Estimated by a model fitted to DFT

the Zr(0001)/tetragonal zirconia-structured HfO2(001) interface was studied in surrogate r²SCAN+rVV10 (remark: this method failed a lab check: a work of adhesion's change between two substrates), where its work of separation equals 2.4 J/m².